Estimates, from a fitted model

Columns: ML-estimated E_g [eV]; ML-estimated shear modulus [GPa]; ML-estimated high-frequency relative permittivity
Ge0.42TePb0.58 0.49 15 21.2
Sr4Sb3O8Cl 3.4 25 3.60
Cs2AgBiBr3.24Cl2.76 (Fm-3m, #225) 2.4 9 4.36
As1.96Te3P0.04 0.70 19 46.0
GdInSe5Sr2 2.3 23 6.2
Er3Mg0.5SiMo0.08S6.92 2.4 34 6.0
Li1.41Cu0.59ZnSnS4 2.0 22 5.2
Zr1.9Hf0.1SN2 2.8 80 8.0